Surrogate-model predictions for known or invented materials (not first-principles results):

When Nb3Pd2Cu (space group P4/mmm) is calculated with ML-r²SCAN, the shear modulus μ is 66 GPa.